ML estimates

Mn2TeSeF16 in P-1 by ML-r2SCAN+rVV10 → predicted bandgap 1.6 eV
cobalt pyroborate in No. 2 by ML-HSE06, on the structure from r2SCAN+U → high-frequency dielectric constant 3.2
ordered Cd0.25Zn0.75Se in No. 215 by ML-r²SCAN → average electron effective mass 0.12 mₑ
MgCd6CuO8 in No. 105 by ML-r²SCAN → predicted bandgap 0.0 eV
ZrSi/Ge(111) stack by ML-r²SCAN → γ_int 0.6 J m-2
(010) CdGaO(OH)2F surface in No. 8 by ML-r2SCAN+rVV10 → valence band maximum below the vacuum level 6.7 eV
Mg56TiSi7N48 in No. 22, neutral nitrogen vacancy defect (VN), N-rich by ML-r²SCAN → formation energy 3.3 eV
Rb14Ni7MoI7O45 in No. 5, chlorine atom occupying an oxygen lattice site (ClO) by ML-HSE (remark: further charges may be stable) → (+1/0) level relative to the valence band maximum 1.1 eV
β-MoTe2(001) grown on tetragonal CdSnP2(110) by ML-r2SCAN+rVV10 (remark: this method failed a lab check) → W_sep 0.3 J m-2
glassy Sb–Te–S (18 at.% Sb, 7 at.% Te and 75 at.% S) by an ML model of a learned potential → mass density (ρ) 3.3 g/cm3
Ag5SbSe4Br2 in No. 38 by ML-r2SCAN+rVV10 → average electron effective mass 0.19 mₑ
AlSb/In0.25Ga0.75As0.75Sb0.25 on In0.25Al0.75Sb(001) by ML-HSE06 + SOC (remark: this method failed a lab check) → valence band offset (first layer relative to the second layer) -0.3 eV
Pd(111) on top of N-terminated tungsten carbide-structured TaN(0001) by ML-r2SCAN+rVV10 (remark: this method failed a lab check) → W_sep 2.8 J m-2
Re(0001) on top of YAlO3(100) by ML-r2SCAN+rVV10 (remark: this method failed a lab check) → W_sep 1.6 J m-2
cubic TiCoSb(110) on cubic HfPdSn(100) by ML-r2SCAN+rVV10 with HSE06 band edges → valence band offset (film relative to the substrate) -0.5 eV
glassy ZrLaBiOx (Zr:La:Bi = 62:23:15) by ML-r2SCAN+rVV10 (remark: a learned potential made the glass) → mass density (ρ) 6.2 g/cm3